Estimates, from a fitted model

For each compound: ML-estimated band gap energy [eV]; ML-estimated highest phonon frequency [cm⁻¹]; ML-estimated formation enthalpy per atom [eV/atom]
LaLuS₃: 2.3 331 -2.39
Li₀.₂Rb₀.₈SbSe₂: 1.4 280 -0.72
TmGa₂BrO₄: 4.4 799 -2.64
Zn₀.₀₅Cd₀.₉₅O: 2.6 371 -1.35
K₉Sr₃Ga₂As₇: 1.1 244 -0.75
BaTeS₃: 2.2 371 -1.06
TmCrS₃: 1.1 369 -1.61
Pr₀.₉Yb₀.₁CrO₃: 2.9 711 -3.16
EuGeNa2S4: 2.6 385 -1.42
K₃Si₄Ag₂F₂₃: 3.0 853 -2.96
Li₀.₀₂Cu₀.₉₈O: 1.5 585 -0.81
Yb₁.₄Ho₀.₆O₃: 4.7 647 -3.83
ErSbO₄: 4.3 776 -2.70
RbPH₄C₂O₆: 5.9 2946 -1.41
Cd₀.₀₆Ca₀.₉₄F₂: 10.2 365 -4.13
Ba₂YIn₀.₂₅Sb₀.₇₅Te₅: 1.2 202 -1.40
KGeAs: 0.9 265 -0.41
ZrCaS₂.₃₅O₀.₆₅: 2.5 523 -2.39
KIn₀.₅₇Al₀.₄₃SnS₄: 2.7 453 -0.97
CsLaNb₁.₇Ta₀.₃O₇ (P4/mmm, tetragonal): 3.5 932 -3.10
Sr₆Tb₂Be₃Bi₈: 0.25 414 -0.76
Pb₀.₉₆Al₀.₀₄Te₀.₆Se₀.₃₅S₀.₀₅: 0.37 72.8 -0.42
RbS₄TeY: 2.1 396 -1.23
KLiCdS₂: 2.9 352 -1.21